These calculated values have been blurred a little, so none is exact

Within approximate HSE06, the C–Mg complex (C_O–Mg_Hf) in monoclinic hafnia [P2₁/c, No. 14] (remark: the host may rearrange around C_O–Mg_Hf(+4); C_O–Mg_Hf(+4) may not be converged) is found to have a transition level (4+/2+) above Ev of 1.77 eV. Within approximate HSE06, Ge on Si's site next to interstitial Si in diamond cubic Si [Fd-3m] is found to have a transition level (2+/0) above Ev of 0.66 eV. The Si–H complex (Si_Al–Hᵢ) in theta-aluminum oxide was studied in approximate HSE06, where its transition level (2+/0) above Ev equals 3.85 eV.